# Estimates from a network trained on simulations

1. Bi3CoFe3As8 (space group No. 6): ML-r2SCAN bulk modulus 79 GPa
2. Sr2Sb2O7 (space group Cmcm), (010) surface: ML-r2SCAN ionization energy 6.45 eV
3. Bi4La5Sb (space group No. 87), neutral vacant La site (Va_La), La-rich: ML-r²SCAN+rVV10 formation energy 5.42 eV
4. Bi4PtRh3BaCs (space group No. 1): ML-r²SCAN+rVV10 formation energy -0.42 eV/atom
5. amorphous P0.81Nb0.19O2.25N0.17: ML-r²SCAN+rVV10 (remark: a learned potential made the glass) density 3.05 g/cm³
6. NbMnPt4 (space group F-43m): ML-r2SCAN plasma frequency 3.39 eV
7. I4/mmm SrO2(001) on F-43m BeTe(100): ML-r²SCAN+rVV10 with HSE06 band edges valence offset (film less substrate) -2.25 eV
8. AlAu6Mg2(310) surface (space group No. 136): ML-r2SCAN work function 4.54 eV
9. GdGaO3(100) (Pnma) on top of SiC2N4(110) (Pn-3m): ML-r²SCAN+rVV10 with HSE06 band edges (remark: 4f levels left out) valence offset (film less substrate) -0.65 eV
10. ScAgBaS3 (space group No. 63), Ag vacancy migration, ion charge: 1, path: the easiest: ML-HSE06 on a learned potential's paths migration barrier 1.32 eV
11. amorphous Al2O3–TiO2 (48.1 mol% Al2O3, 51.9 mol% TiO2): ML-r²SCAN+rVV10 (remark: a learned potential made the glass) Young's modulus 148 GPa
12. RhNi3H (space group No. 221): ML-PBEsol predicted band gap 0.00 eV